Surrogate-model predictions

Crystal; Space group; System; Method; Remark; Result
4H-SiC; P63mc; Ge on C's site next to vanadium (V, which isn't a vacancy) on C's site; surrogate HSE06; shallow levels aren't counted; (+2/+1) defect level above the top of the valence band 0.39 eV
diamond cubic Si; Fd-3m; Zn_Si-Be_i complex; estimated HSE06; shallow levels aren't counted; E(+1/0) − E_VBM 0.06 eV
Hf0.5Zr0.5O2 in hafnia's polar orthorhombic form, with Hf and Zr in alternate (001) planes; -; B atom occupying a Zr site paired with a Li atom occupying a Zr site; ML-HSE06; shallow levels aren't counted; energy of the -1/-2 transition above the valence band top 1.51 eV
monoclinic HfO2; P21/c; interstitial N atom and one Be atom in place of a host Hf atom on neighbouring sites; ML-estimated HSE06; shallow levels aren't counted; energy of the +3/+1 transition above the valence band top 0.94 eV
monoclinic ZrO2; -; Ba on Zr's site next to interstitial Fe; ML-HSE06; shallow levels aren't counted; ε(+1/0) above the valence band maximum 2.15 eV
beta-Si3N4; -; Sr_Si substitutional defect in the first coordination shell of one S atom in place of a host N atom; estimated HSE06; shallow levels aren't counted; thermodynamic charge transition level (+2/+1) from the valence band 0.19 eV
wurtzite AlN; -; S at a site normally held by N immediately neighbouring the Mo-on-Al substitution; estimated HSE06; shallow levels aren't counted; transition level above valence band (+3/+2) 1.13 eV
bixbyite In2O3; -; Fe on In's site next to In on O's site; estimated HSE06; shallow levels aren't counted; transition level above valence band (+4/+2) 1.57 eV
zinc-blende SiGe; -; vacancy on the Si sublattice adjacent to Sn on the Ge sublattice, an ordered alloy; ML-estimated HSE06; shallow levels aren't counted; energy of the -1/-2 transition above the valence band top 0.81 eV
hexagonal La2O3; -; Ca_La-Si_O pair; ML-estimated HSE06; shallow levels aren't counted; thermodynamic charge transition level (-2/-3) from the valence band 3.98 eV
β-Ga2O3; -; O on Ga's site next to Ti on Ga's site; ML-estimated HSE06; shallow levels aren't counted; thermodynamic charge transition level (+3/+2) from the valence band 0.57 eV
theta-Al2O3; C2/m; 1NN complex of the Cr interstitial with the C_Al substitutional defect; ML-HSE06; shallow levels aren't counted; transition level above valence band (+1/0) 4.11 eV
α-quartz SiO2; -; complex of a Cu_i interstitial and an extra, interstitial potassium atom; surrogate HSE06; shallow levels aren't counted; ε(+3/+2) above the valence band maximum 0.94 eV
tetragonal SrTiO3; -; single Ta atom replacing Sr as a nearest neighbour of P substituting for O; estimated HSE06; shallow levels aren't counted; location of ε(+4/+2) above the valence band edge 2.02 eV
anatase TiO2; -; Nb on Ti's site next to Se on O's site; surrogate HSE06; shallow levels aren't counted; +5/+3 level, VBM-referenced 1.49 eV
quartz-type GeO2; -; complex of a vacancy on the oxygen site and a Cl_i interstitial; surrogate HSE06; shallow levels aren't counted; transition level above valence band (+2/+1) 0.99 eV